Estimates, from a fitted model

Columns: ML-estimated elastic constant C12 [GPa]; ML-estimated Debye characteristic temperature [kelvin]
O$_{8}$Se$_{2}$Ti [P2$_{1}$3] is 40 400
KCl$_{0.65}$Br$_{0.35}$ is 7.3 210
NaGaSe$_{2}$ is 27 210
ZrBe$_{2}$O$_{4}$ is 120 760
AsPd$_{5}$Zr$_{3}$ is 120 240
ReNbV is 180 360
Ag0.6Sn0.4 is 61 190
MnBi6O12 is 32 250
NaCaF$_{3}$ is 29 460
HoNi2Al2Se is 70 350
Cs$_{2}$Ge$_{2}$Pb$_{2}$O$_{7}$ is 26 210
TeSe$_{2}$ [Fm$\bar{3}$m] is 12 160
LaN$_{0.99}$O$_{0.01}$ is 90 360
Cr6.4Ni0.6 is 100 560